# Output of a DFT surrogate for real and hypothetical materials (not simulated directly)

Within ML-r2SCAN+rVV10, the (120) surface of Al₂SeS in #69 is found to have a surface energy of 0.39 J m⁻². Within ML-r2SCAN+rVV10 with HSE06 band edges, the hexagonal CdBr₂(0001) [4H polytype]/orthorhombic PbBr₂(001) interface is found to have an Ev(CdBr₂) - Ev(PbBr₂) of -1.04 eV. a bilayer of NbTe₃ was studied in ML-r2SCAN+rVV10 (remark: this method failed a lab check), where its work of separation equals 0.409 J m⁻². Within ML-r2SCAN, Al2Ga14B3P17 in P63/mmc (remark: without LO-TO splitting) is found to have a highest Γ-point phonon frequency of 695 1/cm.